Estimated by a model fitted to DFT

## Ibam V6Si5(011) on P6/mmm YGa2(0001)
ML-r2SCAN+rVV10 results
work of separation: 2.63 J/m²

## Pm-3m Cu3Au(110) on Pna21 MgSiN2(010)
ML-r2SCAN+rVV10 results
remark: this method failed a lab check: work of separation
work of separation: 1.58 J/m²

## Y4C5(010) [Pbam]/Nb(100) [Im-3m] junction
ML-r2SCAN+rVV10 results
work of separation: 3.77 J/m²

## Au(100) [Fm-3m]/Co2MnSn(110) [Fm-3m] junction
ML-r2SCAN+rVV10 results
work of separation: 2.81 J/m²

## Pt3Sn(111) in contact with B-terminated AlB2(0001)
ML-r2SCAN+rVV10 results
remark: this method has passed no lab check, and failed one on pairs that react
work of separation: 2.27 J/m²

## Hf3Si2(100) [P4/mbm]/AlB2(0001) [P6/mmm] junction
ML-r2SCAN+rVV10 results
work of separation: 3.79 J/m²

## MoO2(100) [P21/c]/AgCoO2(0001) [P63/mmc] junction
ML-r2SCAN+rVV10 results
remark: this method failed a lab check: work of separation
work of separation: 1.34 J/m²

## Co2MnSn(110) [Fm-3m]/Mo2N(101) [I41/amd] junction
ML-r2SCAN+rVV10 results
work of separation: 4.38 J/m²